Estimates for ideal, clean interfaces

estimated r²SCAN+rVV10 gives calcium molybdate (112) covered by indium (001) (remark: this method failed a lab check: work of separation) a work of separation W_sep of 0.45 J m⁻².
estimated r²SCAN+rVV10 gives YMg (110) covered by Cr5B3 (101) a work of separation W_sep of 3.76 J m⁻².
estimated r²SCAN+rVV10 gives Ni3Ge (100) covered by copper dialuminide (110) a work of separation W_sep of 4.97 J m⁻².
estimated r²SCAN+rVV10 predicts that PrMg (100) covered by NbRh3 (100) has a work of separation W_sep of 3.93 J m⁻².
estimated r²SCAN+rVV10 predicts that ErMg (110) covered by LaCd (110) has a work of separation W_sep of 2.07 J m⁻².
estimated r²SCAN+rVV10 predicts that Pm-3m Ti3AlC(110) on P6/mmm VB2(10-11) has a work of separation W_sep of 4.56 J m⁻².
estimated r²SCAN+rVV10 predicts that Zn2PN3 (100) covered by titanium trialuminide (112) (remark: this method failed a lab check: work of separation) has a work of separation W_sep of 2.02 J m⁻².
estimated r²SCAN+rVV10 predicts that P63mc AlN(0001)B on P-3m1 SnS2(0001) has a work of separation W_sep of 1.59 J m⁻².